Surrogate-model predictions for materials that may not exist (not simulated directly).

| Formula | Space group | System | Method | Remark | Result |
|---|---|---|---|---|---|
| Sr3P | R-3m, rhombohedral | - | ML-r²SCAN+rVV10 | - | lowest plasmon 7 eV |
| BiSbTe3 | R3m, rhombohedral | N atom occupying a Te lattice site, in the growth that favours it most | ML-r²SCAN+rVV10 with HSE06 band edges | further charges may be stable | formation energy with Fermi level at valence band top (charge 0) 3.2 eV |
| RaSr2Ga9Sb15 | P21 | - | ML-r²SCAN with spin–orbit coupling | - | valence spin splitting coefficient α 0.337 eV Å |
| BaBeZnO4 | Cmcm | - | ML-r²SCAN | - | hole Frohlich coupling 5 |
| C15H12Br2OBi | P-1, triclinic | - | ML-HSE | - | estimated band gap with spin-orbit coupling 3.1 eV |
| Li7H2 | Cmmm | - | ML-r²SCAN | - | lowest plasma frequency 3.3 eV |
| Mg5Mo4Bi | P4/mmm, tetragonal | - | ML-r²SCAN | - | elastic constant (C33) 106 GPa |
| Mg7MnGe2 | P3m1, trigonal | - | ML-r²SCAN | - | unscreened plasma energy of free electrons 2.8 eV |